Surrogate-model predictions

- LiTaO3, 0 state of Cd_i, rhombohedral: ML-estimated r2SCAN diffusion barrier 1.02 eV
- fcc Au, Re_Au bound to a nearest-neighbour Au vacancy: ML-r2SCAN hopping barrier for long-range diffusion 0.72 eV
- zircon, ZrSiO4, diffusing Re interstitials in the +2 charge state: ML-estimated HSE06 migration energy 1.2 eV
- La2O3, Nb on the La site paired with a La vacancy with charge -1, hexagonal: ML-HSE06 migration barrier 2.06 eV
- SiC (F-43m), N migration by the interstitial mechanism, 3C, charge +3: ML-estimated HSE06 hopping barrier for long-range diffusion 2.49 eV
- HfO2 (Pca21), vacancy-mediated N diffusion, polar orthorhombic, on O's site, paired with a vacancy of O, charge +1: estimated HSE06 hopping barrier for long-range diffusion 1.27 eV
- In2O3, I interstitial [+1], bixbyite: ML-predicted r2SCAN migration energy 1.14 eV
- GeO2 (P3121), Cr migration by the interstitial mechanism, α-quartz, charge +1: ML-estimated r2SCAN kinetic barrier to long-range diffusion 0.35 eV
- θ-Al2O3, interstitial Ta atom in charge state +2: ML-predicted r2SCAN migration enthalpy 1.42 eV
- HfSiO4 (I41/amd), interstitial Se atoms in charge state 0, zircon-type: ML-predicted r2SCAN hopping barrier for long-range diffusion 0.41 eV
- ZnS, mobile interstitial Ti carrying total charge +1, zinc-blende: ML-estimated HSE06 hopping barrier for long-range diffusion 1.34 eV
- YF3, Sn interstitial in the 0 charge state, orthorhombic: ML-r2SCAN migration enthalpy 0.75 eV